# Neural-network predictions for possibly hypothetical materials (not simulated directly)

ML-r2SCAN gives Bi₂Cu₂Te₃S (C2) a vibrational free energy at 200 K of -19.7 meV per atom.
ML-r2SCAN+rVV10 predicts that BaTeS₃ (Pnma) has a vibrational free energy at 200 K of -0.3 meV per atom.
ML-r2SCAN+U gives the manganese indium oxide Mn₃In₂O₈ (C2/m) a vibrational free energy at 200 K of 59.6 meV per atom.
ML-r2SCAN+rVV10 gives HgIn2Se4 (I-42m) a vibrational free energy at 200 K of -13.8 meV per atom.
ML-r2SCAN predicts that the Co-Cr compound CoCr₂ (Fddd) has a vibrational free energy at 200 K of 25.3 meV per atom.
ML-r2SCAN+rVV10 predicts that the barium tin iodide Ba₄SnI₄ (C2/m) has a vibrational free energy at 200 K of -39.5 meV per atom.
ML-r2SCAN+U gives CrY₂TeO₈ (Cmcm) a vibrational free energy at 200 K of 60.4 meV per atom.
ML-r2SCAN gives KSn (P-43n) a vibrational free energy at 200 K of -29.5 meV per atom.